FrBiCl$_{4}$ (No. 62) / ML-DFT (r2SCAN) / estimated E$_{gap}$: 3.95 eV
Ra$_{2}$HfSiO$_{6}$ (No. 225) / ML-DFT (r2SCAN) / electronic part of the relative permittivity (ε$_{el}$): 4.38
Si$_{2}$PtAu (No. 160) / ML-DFT (r2SCAN) / modulus of rigidity (G): 35.3 GPa
MgSiO$_{3}$ (magnesium metasilicate) (No. 63) / ML-DFT (r2SCAN) / electron effective mass m*: 0.41 m_0
amorphous SiO$_{2}$/HfO$_{2}$ with a mixed-oxide dipole layer (75% Ga, 25% Ra) / ML-DFT (r2SCAN) (remark: a learned potential made the glass; this method failed a lab check; the HfO2 is largely crystalline) / ΔV$_{T}$: -0.373 V
amorphous SiO2/HfO2 with an oxide layer of 50% Ca and 50% Zr / ML-DFT (r2SCAN) (remark: a learned potential made the glass; this method failed a lab check; the HfO2 is largely crystalline) / ΔV$_{T}$: -0.494 V
Li$_{2}$Cr$_{2}$O$_{7}$ (lithium dichromate) (No. 2), (101) facet / ML-r²SCAN+rVV10 / E$_{surf}$: 0.34 J/m^2
GaSc$_{2}$V$_{3}$O$_{12}$ (No. 5) / ML-r²SCAN, quasi-harmonic to first order / average linear CTE at 300 K (r2SCAN): 5.5 ppm/°C
Li4Ca3Cr6Si4N11 (Cm) / ML-DFT (r2SCAN) / estimated E$_{gap}$: 0.00 eV
FeTaMo (No. 74) / ML-DFT (r2SCAN) / plasma frequency ω$_{p}$: 3.37 eV
LaN glass (atomic ratio La:N = 39:61, 2.343 g/cm3) / ML-r²SCAN+rVV10 (remark: a learned potential made the glass) / modulus of elasticity: 87 GPa
Si$_{2}$OSb$_{2}$ (No. 36), Sb and O on each other's sites, charge: 0 / ML-DFT (r2SCAN) / formation energy of a close antisite pair: 2.49 eV
GeIrSe (P21), As on Se's site / ML-hybrid DFT (HSE06) (remark: further charges may be stable) / charge-state transition level (0/-1) referenced to the VBM: 0.01 eV
Mg(0001) on GeO2(100) (rutile structure) / ML-r²SCAN+rVV10 (remark: this method failed a lab check) / ideal work of separation: 2.68 J/m^2
W$_{4}$C$_{3}$(31$\bar{1}$) surface (No. 12) / ML-DFT (r2SCAN) / work function: 4.30 eV
AlBS3 (Cc), (110) surface / ML-r²SCAN+rVV10 / E$_{surf}$: 0.49 J/m^2
SeGa$_{3}$In$_{2}$As$_{6}$(100) surface (No. 115) / ML-DFT (r2SCAN) / E$_{surf}$: 0.48 J/m^2
wurtzite-derived Mg$_{2}$PN$_{3}$(100)/tetragonal ZnP$_{2}$(001) / ML-r²SCAN+rVV10 with HSE06 band edges / valence band step from the substrate to the film: -0.53 eV
La(111) coating on VSi-terminated V$_{3}$Si(001) / ML-r²SCAN+rVV10 (remark: this method failed a lab check) / ideal work of separation: 2.91 J/m^2
Mg$_{8}$ScAl$_{8}$In$_{7}$Se$_{32}$ (No. 82) / ML-r²SCAN+rVV10 / estimated E$_{gap}$: 2.28 eV
TiAl(101) coating on YPO$_{4}$(100) / ML-r²SCAN+rVV10 with HSE06 band edges / n-type SBH: 3.06 eV
amorphous Ge20Si4As12Se43Te21 / ML-hybrid DFT (HSE06) (remark: a learned potential made the glass) / estimated gap without tail states: 1.85 eV
cubic NaCl(100) deposited on rhombohedral CdCl$_{2}$(0001) / ML-r²SCAN+rVV10 (remark: this method failed a lab check) / ideal work of separation: 0.16 J/m^2
LiBeP (P63mc), (10-11) surface / ML-r²SCAN+rVV10 / E$_{surf}$: 0.99 J/m^2